Task: estimate the ML-r²SCAN+rVV10 with HSE06 band edges result for F-43m ScPtSb(110) on I-42d CuGaSe2(101), fit 2.
Answer: valence band offset (ScPtSb relative to CuGaSe₂) 0.96 eV

Task: estimate the ML-r²SCAN+rVV10 with HSE06 band edges result for a cubic RuS₂ (100)/tetragonal HgCdTe₂ (100) [zincblende (110)] junction, fit 3.
Answer: valence band offset (RuS₂ relative to HgCdTe₂) -0.69 eV